Estimated by a model fitted to DFT

{"formula": "Hf3AlN(001)/V2B3(010) junction", "xc": "ML-estimated r²SCAN+rVV10", "W_sep [J m-2]": 4.7}